Learned estimates of DFT results for possibly hypothetical materials (not first-principles results):

ML-r²SCAN, quasi-harmonic to first order run on NiLi (space group Fd-3m) finished: mean linear thermal expansion at 300 K by r2SCAN = 19.1 10⁻⁶/K